# Output of a DFT surrogate

When Ho₂PtB₃C₃Sb (space group R3, rhombohedral) is calculated with ML-DFT (r2SCAN), the shear elastic modulus is 66 GPa. We ran ML-DFT (r2SCAN) on Er₉Ga₆Fe₄Co₂Cu₃ (space group R3m, rhombohedral) and found that its shear elastic modulus is 43 GPa. When ordered Rb₄Sn₀.₂₅Ge₀.₇₅S (space group R3̄m, rhombohedral) is calculated with ML-r2SCAN+rVV10, the shear elastic modulus is 7 GPa. When NaH₂PO₄·H₂O (space group Pna2₁, orthorhombic) is calculated with ML-DFT (r2SCAN), the shear elastic modulus is 17 GPa. We ran ML-r2SCAN+rVV10 on Sr₄GaTi₂NbO₁₂ (space group I4/mmm, tetragonal) and found that its shear elastic modulus is 112 GPa. We ran ML-DFT (r2SCAN) on HgSbS₂ (space group Pnma, orthorhombic) and found that its shear elastic modulus is 11 GPa. When Na₂NiMn(PO₄)₂ (space group P2₁/m, monoclinic) is calculated with ML-r2SCAN+U, the shear elastic modulus is 47 GPa. We ran ML-DFT (r2SCAN) on ScNbGe4 (space group Cmcm) and found that its shear elastic modulus is 63 GPa.